# Approximate values from a learned model for real and hypothetical materials (not simulated directly)

Mg4 O17 Ra8 (P-1) by ML-r2SCAN -> estimated band-gap energy 2.81 eV
Ba1 In1 Mg1 Pt2 (I-4m2) by ML-r2SCAN -> estimated band-gap energy 0.00 eV
Sb1 Se3 Tl1 (P-1) by ML-r2SCAN -> estimated band-gap energy 1.03 eV
Mg1 Ni3 (I4/mmm) by ML-rev-vdW-DF2 -> estimated band-gap energy 0.00 eV